Learned estimates of DFT results for materials that may not exist:

Task: estimate the ML-r²SCAN+rVV10 result for Rb6GaSb3 in #130 (T/K = 300).
Answer: lattice thermal conductivity κl in the c direction 0.45 W/m·K

Q: What does ML-r²SCAN+rVV10 give for KBiSe2 in P21/c (at 300 K)?
A: The lattice thermal conductivity κl in the c direction is 0.73 W/m·K.

Q: What does ML-r²SCAN+U give for BaSrCu2O4 in #157 (T/K = 300)?
A: The lattice thermal conductivity κl in the c direction is 2.35 W/m·K.

Q: What does ML-DFT-r2SCAN give for AsO2 in #88 (T/K = 300)?
A: The lattice thermal conductivity κl in the c direction is 3.7 W/m·K.

Q: What does ML-r²SCAN+U give for Cs2CoSiO4 in #36 (T/K = 300)?
A: The lattice thermal conductivity κl in the c direction is 1.22 W/m·K.

Task: estimate the ML-DFT-r2SCAN result for SmBiMg2O6 in #12 (T/K = 300).
Answer: lattice thermal conductivity κl in the c direction 5.6 W/m·K

Q: What does ML-DFT-r2SCAN give for Mn3O3N2 in #63 (T/K = 300)?
A: The lattice thermal conductivity κl in the c direction is 25.3 W/m·K.

Task: estimate the ML-r²SCAN+U result for Zn2NiTa2O8 in #15 (T/K = 300).
Answer: lattice thermal conductivity κl in the c direction 5.8 W/m·K

Task: estimate the ML-DFT-r2SCAN result for ZnHfN2 in #156 (T/K = 300).
Answer: lattice thermal conductivity κl in the c direction 7.3 W/m·K

Task: estimate the ML-r²SCAN+rVV10 result for CdIn4N4S in #160 (T/K = 300).
Answer: lattice thermal conductivity κl in the c direction 15.4 W/m·K

Q: What does ML-DFT-r2SCAN give for Na2Mo2O7 in #2 (T/K = 300)?
A: The lattice thermal conductivity κl in the c direction is 1.20 W/m·K.

Task: estimate the ML-r²SCAN+U result for Ni3Mn3V4O16 in R32 (at 300 K).
Answer: lattice thermal conductivity κl in the c direction 4.2 W/m·K